Estimated by a model fitted to DFT

- Cu3Au(100) grown on TiAl(101): surrogate r²SCAN+rVV10 separation work 3.64 J m⁻²
- Pca21 ZrO2(110) on Pna21 ZnGeN2(010): surrogate r²SCAN+rVV10 separation work 1.53 J m⁻²
- Rb3AuO(100) grown on Ca3Ti2O7(100): surrogate r²SCAN+rVV10 separation work 0.5 J m⁻²
- Mo2N(001) grown on RbYS2(0001): surrogate r²SCAN+rVV10 (remark: this method failed a lab check: work of separation) separation work 0.27 J m⁻²